All results below come from a machine-learned surrogate that estimates what the named method would give; none is a calculation or measurement. Some random noise has been added.

System: Au(001) bonded to bixbyite-type Sc2O3(110) with H at a dose of 5.9e14 cm^-2 in between (remark: not checked against measurements); functional: ML-r2SCAN; work of separation: about 0.6 J/m².
Turning to rutile GeO2 with one C atom in place of a host O atom sitting right next to F occupying one O site, the ML-HSE06 neutral-pair binding energy (positive when the pair is more stable than its separate neutral parts) amounts to 1.9 eV.
Result for the first-neighbour pair formed by a single In atom replacing Ge and Li occupying one Ge site in SiGe, ordered as zinc blende (the real alloy is random), ML-HSE06 level, binding energy (energy released when two neutral defects form a neutral pair): 1.21 eV.
The predicted dopant segregation energy (best interface site relative to the semiconductor interior, negative if the interface is preferred) for the Mo_i defect at the CaGe/Si(001) interface (remark: an idealized interface), using ML-r2SCAN, is -1.0 eV.
ML-HSE06 predicts the neutral-pair binding energy (positive when the pair is more stable than its separate neutral parts) for a defect pair in SiGe, ordered as zinc blende (the real alloy is random) with the W-on-Si substitution next to Ba at a site normally held by Si to be 0.8 eV.
ML-r2SCAN | the Pt interstitial at an interface site in the HfGe/Si(110) stack (remark: an idealized interface) | bulk-to-interface segregation energy | -2.8 eV
